Machine-learning estimates, not calculations

Q: What does estimated r²SCAN+rVV10 give for cubic Co2MnGa(100) covered by body-centered tetragonal In(001)?
A: The work of interfacial separation is 2.7 J/m^2.

Task: estimate the estimated r²SCAN+rVV10 result for Pm-3m TmAu(110) on Fm-3m AcH2(110).
Answer: work of interfacial separation 1.6 J/m^2

Task: estimate the estimated r²SCAN+rVV10 result for hexagonal ScB2(11-20) covered by tetragonal Cr5B3(001).
Answer: work of interfacial separation 4.8 J/m^2

Task: estimate the estimated r²SCAN+rVV10 result for hexagonal BaAgSb(0001) covered by monoclinic AlNbO4(110).
Answer: work of interfacial separation 0.6 J/m^2

Task: estimate the estimated r²SCAN+rVV10 result for R-3m PtCoO2(11-20) on Im-3m V(110).
Answer: work of interfacial separation 4.8 J/m^2

Task: estimate the estimated r²SCAN+rVV10 result for cubic Pd16S7(110) covered by cubic Sc3InN(110).
Answer: work of interfacial separation 3.9 J/m^2

Task: estimate the estimated r²SCAN+rVV10 result for cubic Cs2TeCl6(111) covered by cubic ZnS(100).
Answer: work of interfacial separation 0.3 J/m^2

Task: estimate the estimated r²SCAN+rVV10 result for orthorhombic CaZrO3(100) covered by tetragonal Zr3Te(110) (remark: this method failed a lab check: work of separation).
Answer: work of interfacial separation 2.1 J/m^2

Q: What does estimated r²SCAN+rVV10 give for a Cu(001) coating on MgB-terminated MgB2(10−14) (remark: this method has passed no lab check, and failed one on pairs that react)?
A: The work of separation (WoS) is 2.8 J/m^2.

Q: What does estimated r²SCAN+rVV10 give for Im-3m Na(100) on P63/mmc TiSe(10-10)?
A: The work of interfacial separation is 0.7 J/m^2.

Task: estimate the estimated r²SCAN+rVV10 result for hexagonal MnTe(10-12) covered by bcc Ta(110) (remark: this method failed a lab check: work of separation).
Answer: work of interfacial separation 2.1 J/m^2

Q: What does estimated r²SCAN+rVV10 give for orthorhombic BiTi8O7(010) covered by hexagonal Pt2Si3(0001)?
A: The work of interfacial separation is 1.8 J/m^2.